Caption: Zn3AuN unit cell. ML-estimated bulk modulus B: 140 GPa.

Caption: BPH9Si2 (P2_1/c) unit cell. ML-estimated bulk modulus B: 16 GPa.